Estimated by a model fitted to DFT

estimated HSE06 predicts that a pair made of lithium in an interstitial position and yttrium replacing hafnium in monoclinic HfO2 (No. 14) has a complex binding energy ((Y(Hf)–Li(i))× from Y(Hf)′ + Li(i)•, energy cost of separating the pair) of 0.32 eV.